Surrogate-model predictions

We ran ML-estimated r2SCAN+rVV10 on monoclinic Ni3Sn4 (001) grown on orthorhombic CaZrO3 (010) (remark: this method failed a lab check: work of separation) and found that its work of separation (WoS) is 1.04 J/m².

We ran ML-estimated r2SCAN+rVV10 on α-MoB (001) grown on defect chalcopyrite ZnIn2Te4 (100) (remark: this method failed a lab check: work of separation) and found that its work of separation (WoS) is 1.21 J/m².

We ran ML-estimated r2SCAN+rVV10 on chalcopyrite-type CuPN2 (101) grown on cubic BP (100) and found that its work of separation (WoS) is 3.61 J/m².

When cubic BaZrO3 (100) grown on kesterite Cu2ZnGeTe4 (001) is calculated with ML-estimated r2SCAN+rVV10, the work of separation (WoS) is 1.11 J/m².

We ran ML-estimated r2SCAN+rVV10 on trigonal Ta2C (0001) grown on cubic ScB12 (100) and found that its work of separation (WoS) is 4.98 J/m².

When cubic SrTiO3 (100) grown on cubic InSb (110) is calculated with ML-estimated r2SCAN+rVV10, the work of separation (WoS) is 0.46 J/m².

When L12 Ni3Si (110) grown on cubic Nb3Al2C (110) is calculated with ML-estimated r2SCAN+rVV10, the work of separation (WoS) is 4.76 J/m².

When CuPd(110) on Nb2O5(111) (B-type pentoxide structure) is calculated with ML-estimated r2SCAN+rVV10 (remark: this method failed a lab check: a work of adhesion's change between two substrates), the interfacial cleavage energy is 1.09 J/m².